SrYb2O4 (Pnma)
functional: ML-DFT (r2SCAN)
estimated band gap: 0.53 eV

O₂₇Ru₆W₄ (C2/m)
functional: ML-r²SCAN+U
estimated band gap: 0.34 eV